# Values estimated by a neural network for possibly hypothetical materials (not first-principles results)

Calculations on amorphous Sb₀.₁Te₀.₁₇Se₀.₇₃ with ML-r2SCAN+rVV10 (remark: a learned potential made the glass) yield a density of 4.82 g cm⁻³.

With ML-r2SCAN meta-GGA, we obtain for the (101) surface of Zr8Co2Zn [C2/m] a surface energy of 1.75 J/m2.

Calculations on C11H11BaO2 [R3m] with ML-r2SCAN+rVV10 yield a shear modulus of elasticity of 7.3 GPa.

Calculations on ML GeS contacted by Mo(111) with ML-r2SCAN+rVV10 yield an unrelaxed W_sep of 4.55 J/m2.

Calculations on AuNaFr₂F₆ [No. 225] with ML-r2SCAN meta-GGA yield an effective mass of a hole (m*_h) of 11.0 m_e.

Calculations on RuSi2O6 [Pmma] with ML-r2SCAN meta-GGA yield a predicted energy gap of 0.80 eV.

With ML-r2SCAN meta-GGA, we obtain for Pt3Ga on InP(001) an interface energy per unit area of 0.20 J/m2.

Calculations on a dilute Al solute in elemental bismuth-II with ML-r2SCAN+rVV10 yield a solution energy referenced to the solute's elemental chemical potential of 0.59 eV.

With ML-r2SCAN+rVV10, we obtain for ML SnSe contacted by Cu₃Au(111) an unrelaxed W_sep of 1.01 J/m2.

With ML-r2SCAN+rVV10, we obtain for ZnSe₂O₆F₂ [No. 147] a K_0 of 26.1 GPa.

Calculations on Al₆Zn₈Cu₃Mo₂ [No. 186] with ML-r2SCAN meta-GGA yield a room-temperature resistivity of 22.4 uOhm cm.

With ML-HSE06 hybrid DFT, we obtain for a (010)-oriented AuAgF₅ surface [No. 2] (from the bulk band edges) an ionization potential of 9.31 eV.

Calculations on a Zr₃Si₂ contact on 6H-SiC(0001) with ML-r2SCAN with HSE06 band edges (remark: this method failed a lab check) yield an n-SBH of 0.75 eV.

Calculations on amorphous SiO₂/HfO₂ with a mixed-oxide dipole layer (75% P, 25% Al) with ML-r2SCAN meta-GGA (remark: a learned potential made the glass; this method failed a lab check; the HfO2 is largely crystalline) yield a threshold voltage shift ΔV_th of -0.281 V.

With ML-r2SCAN+rVV10, we obtain for the C2/m Sr₂Ru₃O₁₀(100)/P6̄2m CaAgP(101̄0) interface (remark: this method failed a lab check) an ideal work of separation of 2.06 J/m2.

Calculations on a (001)-oriented V₂SrKO₆ surface [No. 123] with ML-r2SCAN meta-GGA yield a surface energy of 0.77 J/m2.

Calculations on Pd(111) on GaPO4(01−12) (berlinite structure) with ML-r2SCAN+rVV10 with HSE06 band edges yield an n-SBH of 2.86 eV.

Calculations on P21/m TaSe3(10-1) on Fm-3m CaF2(110) with ML-r2SCAN+rVV10 (remark: this method failed a lab check) yield an ideal work of separation of 0.27 J/m2.

With ML-r2SCANh, we obtain for RuK₃O₅ [No. 152] a predicted energy gap of 1.55 eV.

Calculations on a (201̄)-oriented La₂Ba₂O₂Se₃ surface [No. 12] (from the bulk band edges) with ML-r2SCAN+rVV10 yield an ionization potential of 4.94 eV.

With ML-DFT (PBEsol), we obtain for WV₈In₇O₂₈ [No. 1] a formation energy per atom of -2.05 eV atom⁻¹.

Calculations on a (110)-oriented Au₂YLa surface [No. 123] with ML-DFT (PBEsol) yield a surface energy of 0.96 J/m2.

Calculations on amorphous Si₀.₇₈Ca₀.₁Zr₀.₀₇Al₀.₀₅O₁.₈₇₅ with ML-r2SCAN+rVV10 (remark: a learned potential made the glass) yield an elastic modulus (E) of 67 GPa.

With ML-r2SCAN meta-GGA, we obtain for InW on amorphous HfO₂ (remark: a learned potential made the glass) a rigid work of separation of 0.59 J/m2.

With ML-r2SCAN with HSE06 band edges, we obtain for the point defect Cl_O in Zr₃Sr₂O₈ [No. 12] (in the growth that favours it most) (remark: further charges may be stable) a formation energy with the Fermi level at midgap of -0.50 eV.

With ML-r2SCAN meta-GGA, we obtain for CdLi₄Ge₂S₇ [No. 9] a clamped-ion dielectric permittivity ε(∞) of 4.40.

With ML-DFT (PBEsol), we obtain for Mo₂V₄O₅ [No. 12] a formation energy per atom of -1.71 eV atom⁻¹.

With ML-r2SCAN meta-GGA, we obtain for MnTa₃Ho₃C₆N [No. 12] (remark: 4f levels left out) a predicted energy gap of 0.00 eV.

With ML-r2SCAN+rVV10, we obtain for AmFrSe₄ [No. 125] a formation energy per atom of -1.21 eV atom⁻¹.

Calculations on ZnSi₂GeAs₄ [No. 25] with ML-HSEsol yield a formation energy per atom of -0.12 eV atom⁻¹.

Calculations on ZrPdO₃ [No. 5] with ML-r2SCAN meta-GGA yield a conduction-band effective mass of 1.29 m_e.

Calculations on Sn₂Hg₃Cs₂S₈ [No. 2] with ML-r2SCAN and r2SCAN+rVV10 yield a clamped-ion dielectric permittivity ε(∞) of 4.98.